Properties predicted by machine learning for real and hypothetical materials

Q: What does ML-DFT-r2SCAN give for MoB2O6 (Pnma) (remark: without LO-TO splitting)?
A: The ω_max(Γ) is 1505 cm-1.

Q: What does ML-r²SCAN+rVV10 give for SrMgSe2 (R-3m, no. 166) (remark: without LO-TO splitting)?
A: The ω_max(Γ) is 250 cm-1.

Q: What does ML-DFT-r2SCAN give for PbC4NH5S2 (Pnnm, no. 58) (remark: without LO-TO splitting)?
A: The ω_max(Γ) is 3541 cm-1.

Q: What does ML-DFT-r2SCAN give for NiVF (R-3m, no. 166) (remark: without LO-TO splitting)?
A: The ω_max(Γ) is 394 cm-1.

Task: estimate the ML-r²SCAN+rVV10 result for Ag3PrGa2Se6 (I-4, no. 82) (remark: without LO-TO splitting).
Answer: ω_max(Γ) 245 cm-1

Q: What does ML-r²SCAN+rVV10 give for MgMnTe2 (Aem2, no. 39) (remark: without LO-TO splitting)?
A: The ω_max(Γ) is 264 cm-1.

Task: estimate the ML-r²SCAN+rVV10 result for La4PtAsS2 (P2/m, no. 10) (remark: without LO-TO splitting).
Answer: ω_max(Γ) 220 cm-1

Task: estimate the ML-DFT-r2SCAN result for La2NiGe4Ru3 (I4) (remark: without LO-TO splitting).
Answer: ω_max(Γ) 278 cm-1

Task: estimate the ML-r²SCAN+rVV10 result for BiTlTe (Pnma, no. 62) (remark: without LO-TO splitting).
Answer: ω_max(Γ) 136 cm-1

Q: What does ML-r²SCANh give for HfSnO4 (Cmmm, no. 65) (remark: without LO-TO splitting)?
A: The ω_max(Γ) is 782 cm-1.

Q: What does ML-PBEsol+U give for Sr4In2O7 (P21/c, no. 14) (remark: without LO-TO splitting)?
A: The ω_max(Γ) is 639 cm-1.

Q: What does ML-DFT-r2SCAN give for Cu(HSO4)2 (P-1) (remark: without LO-TO splitting)?
A: The ω_max(Γ) is 3484 cm-1.